ZnO(10-10) with an Er5Ga3 overlayer / ML-r2SCAN with HSE06 band edges (remark: this method failed a lab check; 4f levels left out) / Schottky barrier to the conduction band: -0.34 eV
Ca2 Ir1 O6 Ta1 (space group P1, no. 1), (0 1 -1) surface / ML-r²SCAN / surface formation energy: 1.56 J/m²
Zr3Mn–a-HfSiO4 interface / ML-r²SCAN (remark: a learned potential made the glass) / rigid work of separation: 2.71 J/m²
Au3 Rb1 Se2 (space group P-3m1, no. 164) / ML-r2SCAN and r2SCAN+rVV10 / electronic part of the relative permittivity (ε_el): 6.46
Pb(001) bonded to γ-LiAlO2-structured LiAlO2(100) / ML-r2SCAN+rVV10 with HSE06 band edges / Schottky barrier to the conduction band: 2.40 eV
Ag1 Al1 Pd1 (space group F-43m, no. 216) / ML-HSE / predicted bandgap: 0.00 eV
Hg1 Mg2 S12 Zn9 (space group P3m1, no. 156), (Mg_Zn + Zn_Mg) defect complex, charge: 0 / ML-r²SCAN / E_f (close antisite pair): -0.25 eV
F14 H2 I2 Mn7 (space group P3m1, no. 156) / ML-r2SCAN+U / G: 14.7 GPa
amorphous Si0.87La0.07Ge0.06O1.965 / ML-r2SCAN+rVV10 (remark: a learned potential made the glass) / formation energy per atom (E_form): -2.95 eV/atom
Br5 Li1 Pb2 (space group P-1, no. 2), (0 0 1) surface / ML-r2SCAN+rVV10 / valence band maximum below the vacuum level: 7.01 eV
Cu2 Ta1 (space group Fd-3m, no. 227), (Cu_Ta + Ta_Cu) defect complex, charge: 0 / ML-r²SCAN / E_f (close antisite pair): 1.37 eV
PdV–a-ZrO2 interface / ML-r²SCAN (remark: a learned potential made the glass; this method failed a lab check) / effective gate work function φ_m,eff: 4.20 eV
amorphous Co69Ta24Zr7 / ML-r²SCAN (remark: a learned potential made the glass; the modulus is about 15% above a fully relaxed glass's) / tensile modulus: 156 GPa
Cs12 O27 Rb5 Re1 V6 (space group P212121, no. 19) / ML-r²SCAN / ΔH_f: -2.33 eV/atom
Tl(0001) on MgO(110) (rock salt structure) / ML-r2SCAN+rVV10 with HSE06 band edges / Schottky barrier to the conduction band: 3.07 eV
amorphous B0.4P0.3Al0.3O1.8 / ML-r2SCAN+rVV10 (remark: a learned potential made the glass) / dens.: 2.27 g/cc
Ca1 O3 Pb1 (space group R-3, no. 148), (0001) surface / ML-r²SCAN / valence band maximum below the vacuum level: 4.67 eV
amorphous Hf0.63Ta0.26Ti0.11O2.13 / ML-r2SCAN+rVV10 (remark: a learned potential made the glass) / tensile modulus: 132 GPa
In1 S3 Si1 (space group P-31m, no. 162), (0001) surface / an ML model of the study of adsorption in HSE06 (starting from r2SCAN's structures) / hydrogen adsorption energy calculated with the HSE06 hybrid functional: 1.43 eV
amorphous Si69Y22La9 oxynitride with 12% N / an ML model of a learned potential / dens.: 3.44 g/cc
Be1 O3 Ti1 (space group C2/c, no. 15) / ML-r²SCAN / electronic contribution to the dielectric constant from r2SCAN: 4.96
amorphous TaAlHfOxNy (Ta:Al:Hf = 55:24:21, O:N = 69:31) / ML-r²SCAN (remark: a learned potential made the glass) / zero-frequency dielectric constant: 19.8
a-Ba0.8La0.2O1.1/GaN gate stack / ML-r2SCAN with hybrid band edges (remark: a learned potential made the glass; this method failed a lab check) / CBO (Ba0.8La0.2O1.1 relative to GaN): 0.87 eV
amorphous In82N18 oxide / ML-r2SCAN+rVV10 (remark: a learned potential made the glass) / dens.: 6.48 g/cc